Estimated by a model fitted to DFT

Task: estimate the ML-estimated HSE06 result for a fluorine–lithium defect pair (F_O–Li_i) in β-gallium sesquioxide (#12).
Answer: binding energy for neutral defects (isolated defects minus complex) -0.39 eV

Q: What does estimated HSE06 give for an indium–vacancy defect pair (InGa–VN) in hexagonal gallium mononitride?
A: The binding energy for neutral defects (isolated defects minus complex) is 0.75 eV.